# Properties predicted by machine learning (not simulated directly)

Formula  Symmetry  Case  Theory  Remark  Result
PuAsBr4  P-1  -  ML-r²SCAN+U+rVV10  -  shear modulus 7.7 GPa
Al2SbP  P-4m2  -  ML-G0W0 with spin-orbit coupling  -  estimated E_gap 1.35 eV
Ba2BiFeSe5  Pnma  -  ML-r²SCAN  -  ε∞ (r2SCAN) 7.52
a-Hf0.75Ga0.25O1.875  -  -  ML-r²SCAN+rVV10  a learned potential made the glass  E_form -3.35 eV per atom
FrRb2PtO4  Immm  -  ML-r²SCAN0  -  formation energy from the elements -1.16 eV per atom
Mg4RhCu  I422  -  ML-r²SCAN  -  Drude plasma energy ħΩ_p 4.46 eV
Li4MgIn8GeC  P-3m1  (0001) surface plane  ML-PBEsol  -  surface energy per unit area 0.45 J/m²
HfNi2Si2 on diamond(001)  -  -  ML-r²SCAN with HSE06 band edges  this method failed a lab check  Ec − EF at the interface 4.32 eV
Ba2NiSO6  Fm-3m  -  ML-r²SCAN  -  ε∞ (r2SCAN) 4.32
SbS(AsS4)  C2/c  -  ML-r²SCAN  -  electron effective mass m* 0.77 m_0
C4H18N2O9P2  P-1  P-on-H antisite defect, in the growth regime where the defect forms most readily  ML-r²SCAN with HSE06 band edges  further charges may be stable  defect formation energy at mid-gap 2.49 eV
In0.4375Ga0.5625P/Al0.75Ga0.25As on GaAs0.9375P0.0625(001)  -  -  ML-HSE06 + spin-orbit coupling  this method failed a lab check  conduction band offset of Al0.75Ga0.25As with respect to In0.4375Ga0.5625P 0.03 eV
Rh(111) on ZrO2(001) (tetragonal zirconia structure)  -  -  ML-r²SCAN+rVV10 with HSE06 band edges  -  Ec − EF at the interface 1.78 eV
LiMg3BiTe2  Pmn2_1  -  ML-r²SCAN+rVV10  -  formation energy from the elements -0.80 eV per atom
a-La0.47Al0.39Zr0.14O1.57  -  -  ML-r²SCAN with HSE06's shift  a learned potential made the glass; this method failed a lab check  estimated Tauc gap energy ET 5.50 eV
Fm-3m Co2FeAl(100) on P-4m2 Ga2AsP(001) [zincblende (100)]  -  -  ML-r²SCAN+rVV10 with HSE06 band edges  this method failed a lab check  Ec − EF at the interface 1.14 eV
SiGe with a Mg0.6La0.4O1.2 overlayer  -  -  ML-r²SCAN with hybrid band edges, after melting in r²SCAN  this method failed a lab check  CBO (Mg0.6La0.4O1.2 relative to SiGe) 2.16 eV
CaSnSb4  Cmmm  (110) surface plane  ML-r²SCAN+rVV10  -  surface energy per unit area 0.45 J/m²
Sr2CuAgN  P4/mmm  (210) surface plane  ML-r²SCAN  -  surface energy per unit area 0.73 J/m²
a-Hf0.52Sc0.48O1.76  -  -  ML-r²SCAN with HSE06's shift  a learned potential made the glass; this method failed a lab check  estimated Tauc gap energy ET 5.43 eV
Ba3Rh2Si  R-3c  -  ML-r²SCAN  -  formation energy from the elements -0.48 eV per atom
Sr2AlHO3  I4mm  -  ML-r²SCAN  -  hole effective mass mh* 1.29 m_0
Au6GeTeS  I4mm  -  ML-r²SCAN  -  Drude plasma energy ħΩ_p 3.36 eV
LiCuMgSe2  P3m1  (0001) surface plane, from the bulk band edges  ML-HSE06  -  ionization potential (IP) 4.56 eV